These calculated values have been blurred a little, so none is exact

According to approximate HSE06, Sc on the Hf sublattice directly beside one Sr atom in place of a host Hf atom in HfZrO4 (Pc) (an ordered alloy) has a (-1/-3) level measured from the valence band maximum of 1.8 eV.
At the approximate HSE06 level, Ti on Hf's site next to Zr on Hf's site in monoclinic HfO2 shows a depth of the -1/-2 level below the CBM of 0.46 eV.